Approximate values from a learned model for possibly hypothetical materials:

At the ML-r2SCAN level, SnHf2N4 (R-3m) shows an electronic permittivity by r2SCAN of 8.2.
At the ML-r2SCAN+rVV10 level, sodium fluoride (100) on a rhombohedral alumina(0001) substrate (remark: this method failed a lab check) shows a work of separation of 1.23 J/m².
At the ML-RPBE level, the (001) surface of NiAg3 (Cmcm) shows an adsorption energy of N by RPBE of 1.21 eV.
According to ML-r2SCAN with HSE06 band edges, a copper disulfide contact on silicon(001) (remark: this method failed a lab check) has an electron barrier of 0.19 eV.
According to ML-r2SCAN+rVV10, the (331) surface of Hf6Pd7Zn16 (Fm-3m) has a surface energy of 1.85 J/m2.
According to ML-r2SCAN, a solid solution of silicon in cobalt at a temperature of 450 K has a free energy of segregation to grain boundaries of -0.30 eV.
According to ML-r2SCAN+U+rVV10, SbTi2S6 (P-3m1) (remark: without LO-TO splitting) has a top optical phonon of 367 cm-1.
At the ML-r2SCAN level, Sc2HfZn3 (P4/mmm) shows a plasma frequency of 3.42 eV.